Predictions of a model fitted to DFT for materials that may not exist:

Within ML-r2SCAN+rVV10 with HSE06 band edges, P6/mmm NdGa2(0001) on I4/mmm Ba2HfS4(001) (remark: this method failed a lab check; 4f levels left out) is found to have an electron Schottky barrier of -0.91 eV.